Surrogate-model predictions

[ML-r²SCAN+rVV10] P-6m2 WN(10-10) on Immm Ti3B4(001): work of separation per unit area = 3.32 J/m2